Compound; Symmetry; System; Functional; Result
Mo5Ni3; Im-3m; (100) slab; ML-RPBE; RPBE adsorption energy of CH3 0.17 eV
CaIr4As2; P4_2/mnm; (211) slab; ML-BEEF-vdW, on RPBE's structures; BEEF-vdW sulfur adsorption energy E_ads -1.82 eV
MnCo2Al5; P4/mmm; (101) slab; ML-r2SCAN; DFT-r2SCAN adsorption energy of atomic fluorine -1.72 eV
SrCa3Pt2; Pmc2_1; (201) slab; ML-RPBE; hydrogen adsorption energy calculated with the RPBE functional -0.47 eV
ScGeSb; P4/nmm; (001) surface; an ML model of the study of adsorption in HSE06+D4 (starting from r2SCAN+rVV10's structures); HSE06+D4 adsorption energy of hydrogen -0.11 eV
Pt3Zn; Cmmm; (221) surface; an ML model of the study of adsorption in HSE06 (starting from r2SCAN's structures); E_ads(O) from HSE06 1.30 eV
YbUPo4; Imm2; (105) slab; an ML model of the study of adsorption in HSE06 (starting from r2SCAN's structures); E_ads of OH (HSE06) -0.69 eV
BeMnO3; R3; (10-11) surface; ML-RPBE; nitrogen adsorption energy calculated with the RPBE functional 1.72 eV
SnAlSi; Cmcm; (010) slab; ML-BEEF-vdW, on RPBE's structures; BEEF-vdW hydrogen adsorption energy E_ads 0.24 eV
LiHo4Ge4; Pnma; (100) surface; ML-RPBE; hydrogen adsorption energy calculated with the RPBE functional -0.64 eV
GeSi; Pmma; (001) slab; an ML model of the study of adsorption in HSE06+D4 (starting from r2SCAN's structures); HSE06+D4 adsorption energy of fluorine -1.00 eV
NiBi2; Pnnm; (101) slab; ML-RPBE; hydrogen adsorption energy calculated with the RPBE functional 0.26 eV
Pd4Pt4Bi; I4/mmm; (001) surface; ML-r2SCAN; DFT-r2SCAN adsorption energy of atomic fluorine 0.28 eV
Sr15Co8SnNb8O48; C2; (30-1) surface; ML-RPBE; RPBE adsorption energy of CH3 0.26 eV
Ag3In; Pm-3m; (111) surface; ML-RPBE; oxygen adsorption energy calculated with the RPBE functional 1.49 eV
Pd3Ni4; I4/mmm; (107) surface; ML-RPBE; nitrogen adsorption energy calculated with the RPBE functional 0.10 eV
KGa5Pd7; Imm2; (011) slab; ML-r2SCAN; E_ads of CO (r2SCAN) -1.46 eV
MgIr2B2; Fddd; (112) slab; ML-RPBE; RPBE adsorption energy of OOH 2.74 eV
IrNb3Zn4; P2/m; (001) slab; ML-RPBE; RPBE adsorption energy of CH3 0.91 eV
Nd2Y2Nb3Te16; R3m; (11-20) surface; ML-RPBE; hydrogen adsorption energy calculated with the RPBE functional -0.05 eV
DyMo6S8 Chevrel phase; -; (11-23) slab; ML-r2SCAN; E_ads of CH3 (r2SCAN) 0.48 eV
Co4Re6O19; I23; (110) slab; an ML model of the study of adsorption in HSE06 (starting from r2SCAN+rVV10's structures); E_ads of CO (HSE06) -1.55 eV
YSc2As3; P4_332; (210) slab; ML-BEEF-vdW, on RPBE's structures; BEEF-vdW hydrogen adsorption energy E_ads 0.39 eV
Sn4C3; F-43m; (111) slab; an ML model of the study of adsorption in HSE06 (starting from r2SCAN+rVV10's structures); E_ads(O) from HSE06 0.46 eV
CoIrBAl; F-43m; (111) slab; an ML model of the study of adsorption in HSE06+D4 (starting from r2SCAN's structures); adsorption energy E_ads of CO calculated using HSE06 with the D4 dispersion correction -1.98 eV
Zr4C3; Cmmm; (201) surface; ML-RPBE; nitrogen adsorption energy calculated with the RPBE functional -2.96 eV
CaCu2Mg3; C2/m; (310) slab; an ML model of the study of adsorption in HSE06 (starting from r2SCAN+rVV10's structures); E_ads(S) from HSE06 -2.44 eV
LaAs; Fm-3m; (100) surface; ML-BEEF-vdW, on RPBE's structures; BEEF-vdW hydrogen adsorption energy E_ads 0.67 eV
Hf2Co5Ga; Pbam; (201) surface; ML-r2SCAN; E_ads of H2O (r2SCAN) -0.94 eV
Ti2Ga2Al; Cmc2_1; (010) slab; an ML model of the study of adsorption in HSE06+D4 (starting from r2SCAN's structures); HSE06+D4 adsorption energy of oxygen -1.65 eV
NaPd2B2; Fddd; (111) slab; an ML model of the study of adsorption in HSE06 (starting from r2SCAN's structures); E_ads of OH (HSE06) -1.22 eV
Li4MnFeO6; C2; (10-1) slab; ML-r2SCAN; E_ads of OH (r2SCAN) 0.94 eV